| crystal | symmetry | case | functional | remark | result |
|---|---|---|---|---|---|
| KMgScCl6 | P-31c, #163 | - | ML-r2SCAN+rVV10 | - | electron band mass 22.7 m₀ |
| Al4AsP3 | P-43m | - | ML-DFT (r2SCAN) | - | high-frequency dielectric constant 7.60 |
| junction between In0.8125Ga0.1875As and InAs0.625P0.375, coherently strained to (001)-oriented InP | - | - | ML-HSE06 + spin-orbit coupling | this method failed a lab check | valence band lineup (first layer measured from the second layer) 0.14 eV |
| monolayer TiS3 on WSi2(110) | - | - | ML-r2SCAN+rVV10 | - | rigid work of separation 1.90 J/m^2 |
| Lu4Hf3O12 | P-1, #2 | - | ML-DFT (r2SCAN) | - | ε∞ (r2SCAN) 4.15 |
| GaIn2N3 | Cc | - | ML-DFT (r2SCAN) | - | low-frequency dielectric constant 13.2 |
| a-Ga0.33W0.28Mg0.23P0.16O1.965 | - | - | ML-r2SCAN+rVV10 | a learned potential made the glass | ρ 4.66 g cm⁻³ |
| KNa3Hf2O6 | P63/mcm | (10-12) surface | ML-DFT (r2SCAN) | - | surface energy per unit area 0.95 J/m^2 |
| amorphous Mg0.9Ba0.1O1 on GaN | - | - | ML-r2SCAN with hybrid band edges | a learned potential made the glass; this method failed a lab check | conduction band lineup (insulator measured from the semiconductor) 1.12 eV |
| Ba3LaCoIrO9 | C2 | - | ML-DFT (r2SCAN) | - | electron band mass 3.1 m₀ |
| Na6U2Ag3MoF24 | P-1, #2 | - | ML-r2SCAN+U | - | ΔHf -2.96 eV per atom |
| LuCoO2 | R-3m, #166 | - | ML-r2SCAN+U | - | bulk modulus 138 GPa |
| Sc2TiO5 (111) | C2/c, #15 | - | ML-DFT (r2SCAN) | - | ionization potential 6.79 eV |
| amorphous As73Co27 oxynitride with 85% N | - | - | ML-r2SCAN with HSE06's shift | a learned potential made the glass; this method failed a lab check | estimated optical band gap (Tauc) 2.67 eV |
| Co4Ni4Pt | I4/mmm, #139 | - | ML-hybrid DFT (HSE06) | - | estimated energy band gap 0.00 eV |
| fcc Al(111)/rhombohedral CuGaO2(01-12) contact | - | - | ML-r2SCAN+rVV10 with HSE06 band edges | this method failed a lab check | Schottky barrier height for electrons 0.68 eV |